Estimated by a model fitted to DFT

Tl(0001) on MoB2(10−14) (rhombohedral MoB2 structure) by ML-predicted r2SCAN+rVV10 (remark: this method has passed no lab check, and failed one on pairs that react) -> ideal work of separation (W_sep) 1.58 J m⁻²
Si2N2O (100) with a Sm (0001) overlayer by ML-predicted r2SCAN+rVV10 (remark: this method failed a lab check: work of separation) -> separation work 3.35 J m⁻²
Cmcm VB(010) on P4/mbm V3B2(110) by ML-predicted r2SCAN+rVV10 -> separation work 5.51 J m⁻²
YPt3 (110) with a Ni2Si (101) overlayer by ML-predicted r2SCAN+rVV10 -> separation work 4.21 J m⁻²